CaP2 (Pna21, #33), temp. 300 K
functional: ML-r2SCAN
lattice thermal diffusivity: 1.76 mm²/s

ordered Mg0.25Cd0.75O (Cmmm, #65), temp. 300 K
functional: ML-r2SCAN
lattice thermal diffusivity: 1.87 mm²/s

montebrasite (LiAl(PO4)(OH)), temp. 300 K
functional: ML-r2SCAN
lattice thermal diffusivity: 3.50 mm²/s

Sr2AlRuO6 (Fm-3m, #225), temp. 300 K
functional: ML-r2SCAN
lattice thermal diffusivity: 3.04 mm²/s

TlPrP2S7 (P21/c, #14), temp. 300 K
functional: ML-r2SCAN+rVV10
lattice thermal diffusivity: 0.378 mm²/s

VOF3 (P21/c), at 300 K
functional: ML-r2SCAN+U
lattice thermal diffusivity: 0.64 mm²/s

Cs10KBaCu2Sb5 (R-3m, #166), temp. 300 K
functional: ML-r2SCAN+rVV10
lattice thermal diffusivity: 0.360 mm²/s

K3MnH5 (I4/mcm), at 300 K
functional: ML-r2SCAN
lattice thermal diffusivity: 0.96 mm²/s

Na2MnO3 (Fddd, #70), temp. 300 K
functional: ML-r2SCAN
lattice thermal diffusivity: 3.47 mm²/s

Sr2SmSbO6 (I4cm, #108), temp. 300 K
functional: ML-r2SCAN
lattice thermal diffusivity: 0.66 mm²/s

Y3CuSiS7 (P63, #173), temp. 300 K
functional: ML-r2SCAN
lattice thermal diffusivity: 1.27 mm²/s

ZnMoP2O7 (P-1, #2), temp. 300 K
functional: ML-r2SCAN+U
lattice thermal diffusivity: 1.19 mm²/s

Li6Mn2O5F3 (Cc, #9), temp. 300 K
functional: ML-r2SCAN+U
lattice thermal diffusivity: 1.31 mm²/s

RbV(HAsO3)2 (Cmc21, #36), temp. 300 K
functional: ML-r2SCAN+U
lattice thermal diffusivity: 0.70 mm²/s

Cu2Ga2Te3S (Pm), at 300 K
functional: ML-r2SCAN+rVV10
lattice thermal diffusivity: 4.2 mm²/s

SnTm2S4 (Pnma), at 300 K
functional: ML-r2SCAN
lattice thermal diffusivity: 0.59 mm²/s

Sr2P7Cl (C2/c, #15), temp. 300 K
functional: ML-r2SCAN+rVV10
lattice thermal diffusivity: 0.41 mm²/s

Tl3Br4Cl2F3 (P-1, #2), temp. 300 K
functional: ML-r2SCAN+U
lattice thermal diffusivity: 0.382 mm²/s

ErMnSb (F-43m), at 300 K
functional: ML-r2SCAN
lattice thermal diffusivity: 3.57 mm²/s

sodium tetrathiotantalate (Pmmn, #59), temp. 300 K
functional: ML-r2SCAN
lattice thermal diffusivity: 0.54 mm²/s

Al2CrO4 (P1, #1), temp. 300 K
functional: ML-r2SCAN
lattice thermal diffusivity: 4.8 mm²/s

ScWN3 (Cmcm, #63), temp. 300 K
functional: ML-r2SCAN
lattice thermal diffusivity: 6.2 mm²/s

Ca2TiMnO6 (P2/c, #13), temp. 300 K
functional: ML-r2SCAN+U
lattice thermal diffusivity: 2.10 mm²/s

Sr3CaSe4 (P4/mmm), at 300 K
functional: ML-r2SCAN+rVV10
lattice thermal diffusivity: 7.0 mm²/s

lanthanum niobate (P21/c, #14), temp. 300 K
functional: ML-r2SCAN
lattice thermal diffusivity: 0.81 mm²/s

DyBi2O4I (P63, #173), temp. 300 K
functional: ML-r2SCAN
lattice thermal diffusivity: 1.93 mm²/s

Ba2Sr3Mn5V10O35 (Cc, #9), temp. 300 K
functional: ML-r2SCAN+U
lattice thermal diffusivity: 0.68 mm²/s

Mg7H12Cl2 (P-6), at 300 K
functional: ML-r2SCAN
lattice thermal diffusivity: 2.71 mm²/s

Ga7CoO12 (P-1), at 300 K
functional: ML-r2SCAN
lattice thermal diffusivity: 4.9 mm²/s

K2ZrSi2O7 (P21/c), at 300 K
functional: ML-r2SCAN
lattice thermal diffusivity: 0.98 mm²/s

SrRhF6 (P-1, #2), temp. 300 K
functional: ML-r2SCAN
lattice thermal diffusivity: 0.63 mm²/s

Ba3In2O9 (R3, #146), temp. 300 K
functional: ML-r2SCAN
lattice thermal diffusivity: 0.71 mm²/s